# Approximate values from a learned model for possibly hypothetical materials

We ran ML-r2SCAN+U on triclinic Cr8O21 (P-1, no. 2) and found that its energy offset ΔE to the next same-spin valence band is 0.008 eV.
We ran ML-DFT-r2SCAN on Sr4CePu3O12 (Im-3m) and found that its energy offset ΔE to the next same-spin valence band is 0.025 eV.